At the ML-r²SCAN level, Sr$_{5}$NiPd$_{3}$Zn (Cmc2$_{1}$) shows a cohesive energy with spin-orbit coupling of 3.15 eV/atom.
According to ML-r²SCAN, Cs$_{9}$Rb$_{3}$La$_{4}$F$_{24}$ (C2/m) has a cohesive energy with spin-orbit coupling of 4.62 eV/atom.